Estimates from a network trained on simulations for real and hypothetical materials (not simulated directly).

[ML-HSE06+SOC] In0.5Ga0.5As0.5625P0.4375/Cd0.0625Mg0.9375S0.8125Se0.1875 on Zn0.6875Cd0.3125Se(001) (remark: this method failed a lab check): Ec(Cd0.0625Mg0.9375S0.8125Se0.1875) - Ec(In0.5Ga0.5As0.5625P0.4375) = 0.72 eV
[ML-HSE06+SOC] Al0.6875Ga0.3125P0.625Sb0.375/GaAs1−xSbx (x = 0.3125) interface, coherently strained to (001)-oriented GaAs (remark: this method failed a lab check): Ec(GaAs0.6875Sb0.3125) - Ec(Al0.6875Ga0.3125P0.625Sb0.375) = -0.02 eV
[ML-HSE06+SOC] AlxGa1−xN (x = 0.8125)/InxAl1−xN (x = 0.3125) interface, coherently strained to (0001)-oriented Al0.4375Ga0.5625N (remark: this method failed a lab check): Ec(In0.3125Al0.6875N) - Ec(Al0.8125Ga0.1875N) = -1.30 eV
[ML-HSE06+SOC] AlAs0.4375Sb0.5625/MgSe on InP(001) (remark: this method failed a lab check): Ec(MgSe) - Ec(AlAs0.4375Sb0.5625) = -0.12 eV
[ML-HSE06+SOC] InxGa1−xAs (x = 0.5625)/GaAs interface, coherently strained to (110)-oriented AlAs (remark: this method failed a lab check): Ec(GaAs) - Ec(In0.5625Ga0.4375As) = 0.31 eV
[ML-HSE06+SOC] InP/In0.8125Al0.1875As on GaSb(001) (remark: this method failed a lab check): Ec(In0.8125Al0.1875As) - Ec(InP) = -0.22 eV
[ML-HSE06+SOC] In0.375Ga0.625As0.5625P0.4375/In0.4375Ga0.5625As0.5Sb0.5 interface, coherently strained to (001)-oriented InAs0.125P0.875 (remark: this method failed a lab check): Ec(In0.4375Ga0.5625As0.5Sb0.5) - Ec(In0.375Ga0.625As0.5625P0.4375) = 0.07 eV
[ML-HSE06+SOC] In0.75Al0.1875Ga0.0625As/AlxGa1−xAs (x = 0.1875) interface, coherently strained to (110)-oriented Ge (remark: this method failed a lab check): Ec(Al0.1875Ga0.8125As) - Ec(In0.75Al0.1875Ga0.0625As) = 0.42 eV
[ML-HSE06+SOC] InxGa1−xP (x = 0.25)/AlP interface, coherently strained to (001)-oriented GaAs (remark: this method failed a lab check): Ec(AlP) - Ec(In0.25Ga0.75P) = -0.55 eV
[ML-HSE06+SOC] In0.1875Al0.125Ga0.6875As0.625P0.375/ZnxCd1−xS (x = 0.625) interface, coherently strained to (001)-oriented ZnS0.5Se0.5 (remark: this method failed a lab check): Ec(Zn0.625Cd0.375S) - Ec(In0.1875Al0.125Ga0.6875As0.625P0.375) = -0.35 eV
[ML-HSE06+SOC] AlP/InxGa1−xAs (x = 0.75) interface, coherently strained to (001)-oriented GaAs (remark: this method failed a lab check): Ec(In0.75Ga0.25As) - Ec(AlP) = -0.25 eV
[ML-HSE06+SOC] Al0.4375Ga0.5625As0.5P0.5/Al0.875Ga0.125As0.875P0.0625Sb0.0625 on InP(001) (remark: this method failed a lab check): Ec(Al0.875Ga0.125As0.875P0.0625Sb0.0625) - Ec(Al0.4375Ga0.5625As0.5P0.5) = 0.09 eV
[ML-HSE06+SOC] AlxGa1−xAs (x = 0.6875)/AlxGa1−xAs (x = 0.875) interface, coherently strained to (001)-oriented InP (remark: this method failed a lab check): Ec(Al0.875Ga0.125As) - Ec(Al0.6875Ga0.3125As) = -0.07 eV
[ML-HSE06+SOC] Si1−xGex (x = 0.3125)/CdxMg1−xS (x = 0.0625) interface, coherently strained to (001)-oriented GaAs (remark: this method failed a lab check): Ec(Cd0.0625Mg0.9375S) - Ec(Si0.6875Ge0.3125) = 0.64 eV
[ML-HSE06+SOC] In0.0625Al0.125Ga0.8125As0.875Sb0.125/AlAs1−xPx (x = 0.625) interface, coherently strained to (001)-oriented GaAs (remark: this method failed a lab check): Ec(AlAs0.375P0.625) - Ec(In0.0625Al0.125Ga0.8125As0.875Sb0.125) = -0.22 eV
[ML-HSE06+SOC] Si1−xGex (x = 0.0625)/Si1−xGex (x = 0.125) interface, coherently strained to (001)-oriented Si (remark: this method failed a lab check): Ec(Si0.875Ge0.125) - Ec(Si0.9375Ge0.0625) = 0.02 eV